SrLaMgRuO6 (Pc), ruthenium vacancy diffusion, ion charge: 3, path: the easiest by ML-r2SCAN on a learned potential's paths -> diffusion barrier 3.07 eV
calcium pyroniobate (Ca$_2$Nb$_2$O$_7$) (#14) by ML-r2SCAN -> electron band mass 1.95 m₀
monolayer GaS on Ag(110) by ML-r2SCAN+rVV10 with HSE06 band edges (remark: this method failed a lab check) -> n-type SBH 0.39 eV
Ti$_{47}$Te$_{28}$Se$_{25}$ glass by ML-r2SCAN with HSE06's shift (remark: a learned potential made the glass; this method failed a lab check) -> estimated optical band gap (Tauc) 1.86 eV
As$_{67}$Te$_{33}$ glass by ML-r2SCAN+rVV10 (remark: a learned potential made the glass) -> Young modulus 22.4 GPa
Mg5Pd2Zn (Pbam) by ML-r2SCAN -> bulk resistivity at room temperature 8.7 μΩ-cm
hexagonal MoTe$_2$(0001) covered by TiO$_2$(101) [I4$_1$/amd] by ML-r2SCAN+rVV10 with HSE06 band edges -> band offset VBM(TiO$_2$) − VBM(MoTe$_2$) -3.03 eV
ordered Mg$_{0.5}$Cd$_{0.5}$Se (#26), Mg vacancy hopping, ion charge: 2, path: the easiest by ML-r2SCAN+rVV10 on a learned potential's paths -> diffusion barrier 0.82 eV
monolayer PdS2 on Td-MoTe2 by ML-r2SCAN+rVV10 -> unrelaxed W$_{sep}$ 0.28 J/m2
In$_{0.3125}$Al$_{0.6875}$As$_{0.3125}$Sb$_{0.6875}$/Al$_{0.75}$Ga$_{0.25}$As$_{0.5}$Sb$_{0.5}$ heterojunction, coherently strained to (001)-oriented In$_{0.625}$Al$_{0.375}$As by ML-HSE06+SOC (remark: this method failed a lab check) -> band offset VBM(In$_{0.3125}$Al$_{0.6875}$As$_{0.3125}$Sb$_{0.6875}$) − VBM(Al$_{0.75}$Ga$_{0.25}$As$_{0.5}$Sb$_{0.5}$) 0.34 eV
InP$_{0.4375}$As$_{0.5625}$/In$_{0.3125}$Al$_{0.6875}$As$_{0.6875}$Sb$_{0.3125}$ heterojunction, coherently strained to (001)-oriented GaSb by ML-HSE06+SOC (remark: this method failed a lab check) -> band offset CBM(In$_{0.3125}$Al$_{0.6875}$As$_{0.6875}$Sb$_{0.3125}$) − CBM(InAs$_{0.5625}$P$_{0.4375}$) 0.75 eV
TiGe2N4 (P63/mmc), (0001) surface, from the bulk band edges by ML-HSE06 -> valence band maximum below the vacuum level 7.07 eV
Mg15RuSi16O48 (Cm) by ML-r2SCAN -> bulk modulus 212 GPa
Sr4CuAu (P21/c) by ML-r2SCAN -> ħω_p 2.12 eV
tetragonal RuO$_2$(100) grown on rhombohedral GaGeTe(0001) by ML-r2SCAN+rVV10 (remark: this method failed a lab check) -> ideal work of separation 0.34 J/m2
a-HfSiO$_4$ with a crystalline Tc overlayer, with 2 O/nm² at the interface by ML-r2SCAN (remark: a learned potential made the glass; this method failed a lab check) -> effective metal work function 4.67 eV